However they are worded, all statements below give machine-learned estimates of the named method's results, not calculations or measurements. Some random noise has been added.

The ML-HSE06 data give the binding energy (cost of moving the two defects far apart, all species neutral) for the nearest-neighbour pair of the Cl-on-P substitution and Zn at an interstitial site in zinc-blende InP as 0.6 eV.
If you need the pair binding energy (energy of the isolated neutral defects minus that of the neutral pair) for an interstitial Fe atom directly beside a vacant Hf site in HfO2 (P21/c), ML-HSE06 gives about 9.1 eV.
The defect-pair binding energy that ML-HSE06 assigns to the 1NN complex of an interstitial Ni atom with Se on the C sublattice in C (remark: all defects neutral) is 1.78 eV.
According to ML-HSE06, the complex binding energy (sum of the two neutral formation energies minus that of the neutral pair) for a defect pair in La2O3 with an interstitial C atom next to the Bi_O substitutional defect equals 1.4 eV.
For a system consisting of S at a site normally held by P immediately neighbouring an extra Au atom between lattice sites in GaP, the ML-HSE06 binding energy (separated minus paired, all defects neutral) is 1.3 eV.
Next is the 1NN complex of the N_i defect with a single Ca atom replacing Y in bixbyite Y2O3, where ML-HSE06 puts the binding energy (neutral pair relative to its separate neutral parts, positive if bound) at 1.0 eV.
Modelling the F interstitial as a nearest neighbour of one Si atom in place of a host W atom in bulk 2H-WS2 with ML-HSE06, one finds that the pair dissociation energy (energy needed to split the neutral pair into isolated neutral defects) is about 1.3 eV.
Checked the ML-HSE06 pair binding strength (energy by which the neutral pair lies below its separate neutral constituents) for a single Cu adatom and Co substituting for Te side by side in monolayer MoTe2 and got 1.8 eV.
[ML-HSE06] The binding energy (cost of moving the two defects far apart, all species neutral) for the nearest-neighbour configuration of a single Li atom replacing Mo and one P atom in place of a host Mo atom in monolayer MoSe2 is 1.36 eV.
